Machine-learning estimates, not calculations

crystal  space group  system  theory  remark  result
monoclinic hafnia  -  Fe-on-Hf substitution next to an O interstitial  surrogate HSE  -  binding energy (positive if they attract) (between neutral defects) 0.71 eV
zirconium dioxide  P21/c  interstitial Au (Au_{i}) diffusion, monoclinic, 1+ charge state  ML-estimated r²SCAN  -  migration barrier 2.45 eV
4H-silicon carbide  -  Sb-on-Si substitution next to a vacant C site  ML-HSE  -  binding energy (positive if they attract) (Sb_Si(+1) + v_C(-2) → Sb_Si–v_C(-1)) 3.02 eV
InGaZnO4  P2/m  Re on Ga's site next to Y on In's site, an ordered alloy  estimated HSE  -  binding energy (positive if they attract) (Fermi level at the valence band's top) -0.03 eV
HZO  Pc  Ti-on-Hf substitution next to a W-on-Zr substitution, an ordered alloy  surrogate HSE  -  binding energy (positive if they attract) (Ti_Hf(-1) + W_Zr(-3) → Ti_Hf–W_Zr(-4)) -0.1 eV
alpha-Al2O3  R-3c  interstitial H next to interstitial Li  surrogate HSE  -  binding energy (positive if they attract) (H_i(-1) + Li_i(-1) → H_i–Li_i(-2)) 0.26 eV
wurtzite aluminum nitride  P63mc  Y-on-Al substitution next to a C interstitial  ML-estimated HSE  -  binding energy (positive if they attract) (Y_Al(0) + C_i(0) → Y_Al–C_i(0)) 0.54 eV
hexagonal gallium nitride  -  F-on-N substitution next to a La-on-Ga substitution  ML-HSE  shallow levels aren't counted  transition level below conduction band (+2/0) 0.7 eV
Si  Fd-3m  Sc migration by the interstitial mechanism, diamond-cubic, charge +3  ML-HSE  -  migration barrier 1.5 eV
α-quartz silica  -  C-on-O substitution next to a N interstitial  ML-predicted HSE  -  binding energy (positive if they attract) (C_O(+1) + N_i(+1) → C_O–N_i(+2)) 3.74 eV
2H-molybdenum disulphide  -  Si-on-S substitution next to a Fe interstitial  ML-predicted HSE  -  binding energy (positive if they attract) (between neutral defects) 2.13 eV
germanium-I  -  Bi substitutional next to a Hf substitutional  surrogate HSE  -  binding energy (positive if they attract) (between neutral defects) 0.11 eV